A fitted model's guesses (not calculations).

Compound; Theory; Remark; Work of separation [J/m²]
tetragonal Cu2CdSiTe4 (110) deposited on orthorhombic zinc orthostannate (100) [spinel (110)]; ML-r2SCAN+rVV10; this method failed a lab check; 0.95
tetragonal InGaP2 (001) [zincblende (100)] deposited on tetragonal zirconia (100); ML-r2SCAN+rVV10; this method failed a lab check; 1.07
spinel zinc chromite (110) deposited on Ruddlesden-Popper Ca3Ti2O7 (100); ML-r2SCAN+rVV10; this method failed a lab check; 1.53
Fm-3m Al(111) on P6/mmm MgB2(10-11); ML-r2SCAN+rVV10; this method failed a lab check; 2.04
R3m MoS2(0001) on Cm InGa3N4(010) [wurtzite (11-20)]; ML-r2SCAN+rVV10; this method failed a lab check; 0.42
cubic lithium bromide (100) deposited on monoclinic tantalum diarsenide (10-1), lattice match 4; ML-r2SCAN+rVV10; this method failed a lab check; 0.31
Fm-3m TbTe(100) on Pbam PbZrO3(001); ML-r2SCAN+rVV10; this method failed a lab check; 1.30
tetragonal tantalum dioxide (110) deposited on tetragonal PZT 50/50 (110) [perovskite (100)]; ML-r2SCAN+rVV10; this method failed a lab check; 1.83
rhombohedral aluminum fluoride (10-14) deposited on silicon carbide (110) (F-43m); ML-r2SCAN+rVV10; this method failed a lab check; 1.67
tetragonal yttrium disilicide (001) deposited on orthorhombic antimony trisulfide (100), lattice match 2; ML-r2SCAN+rVV10; this method failed a lab check; 0.53
δ-Ni2Si (101) deposited on trigonal zirconium diselenide (0001); ML-r2SCAN+rVV10; this method failed a lab check; 1.02
P63/mmc TiSe(10-10) on P-3m1 CaMg2Sb2(0001); ML-r2SCAN+rVV10; this method failed a lab check; 0.54
monoclinic cobalt monogermanide (100) deposited on perovskite gadolinium orthogallate (001); ML-r2SCAN+rVV10; this method failed a lab check; 1.60
Fm-3m BaF2(111) on I-42m V3S(110); ML-r2SCAN+rVV10; this method failed a lab check; 0.86
orthorhombic lanthanum indate (110) deposited on monoclinic zirconium trisulfide (001); ML-r2SCAN+rVV10; this method failed a lab check; 0.34
cubic iridium (111) deposited on double perovskite tricalcium tungstate (010); ML-r2SCAN+rVV10; this method failed a lab check; 1.58